Task: estimate the ML-r2SCAN meta-GGA result for LaMgCuP₂ (P3m1, trigonal).
Answer: hole mass (along c) 0.85 m_e

Task: estimate the ML-r2SCAN+U+rVV10 result for Cs3GeBr5 (I4/mcm).
Answer: hole mass (along c) 2.47 m_e

Q: What does ML-r2SCAN meta-GGA give for Nb₄Ni₅Sn₅ (I-4, tetragonal)?
A: The hole mass (along c) is 2.21 m_e.

Task: estimate the ML-r2SCAN+U result for Sr2LaNbO6 (P4/mmm).
Answer: hole mass (along c) 2.06 m_e